{"formula": "potassium magnesium beryllium selenide K2MgBe2Se4", "sg": "#12", "case": "(101) slab", "xc": "ML-RPBE", "RPBE adsorption energy of H [eV]": 1.56}
{"formula": "intermetallic Fe8AgAl2", "sg": "#12", "case": "(40-3) slab", "xc": "ML-r2SCAN meta-GGA", "surface formation energy [J/m2]": 1.99}
{"formula": "melt-quenched amorphous Ge-S-Te (43 at.% S and 11 at.% Te, balance Ge)", "xc": "ML-r2SCAN meta-GGA", "remark": "a learned potential made the glass", "low-frequency dielectric constant": 18.0}
{"formula": "AuAsF6", "sg": "#206", "xc": "ML-r2SCAN meta-GGA", "conduction-band effective mass [m_0]": 0.57}
{"formula": "Y2CuNi2Sn2Sb2", "sg": "#42", "xc": "ML-r2SCAN meta-GGA", "plasma frequency [eV]": 3.39}
{"formula": "intermetallic PtRuZn2", "sg": "#59", "case": "(001) slab", "xc": "an ML model of the study of adsorption in HSE06 (starting from r2SCAN's structures)", "CO adsorption energy (HSE06) [eV]": -1.54}
{"formula": "a-Ta0.9La0.1O2.4/4H-SiC interface", "xc": "ML-r2SCAN with hybrid band edges", "remark": "a learned potential made the glass; this method failed a lab check", "ΔEc (Ta0.9La0.1O2.4 minus 4H-SiC) [eV]": 0.37}
{"formula": "Be4TeO2S", "sg": "#82", "xc": "ML-HSE06+D3", "predicted Eg [eV]": 3.33}
{"formula": "strontium antimonide SrSb2", "sg": "#12", "case": "(001) slab", "xc": "ML-r2SCAN meta-GGA", "surface formation energy [J/m2]": 0.36}
{"formula": "Re in Cu at 700 K", "xc": "ML-r2SCAN meta-GGA", "grain boundary segregation free energy [eV]": -0.26}
{"formula": "melt-quenched amorphous titanium yttrium strontium silicon oxide (Ti0.39Y0.37Sr0.19Si0.05O1.625)", "xc": "ML-HSE06 hybrid DFT", "remark": "a learned potential made the glass", "predicted bandgap with tail states [eV]": 4.57}
{"formula": "amorphous Sb46Se20Ge34", "xc": "ML-r2SCAN with HSE06's shift", "remark": "a learned potential made the glass; this method failed a lab check", "predicted optical band gap (Tauc) [eV]": 0.27}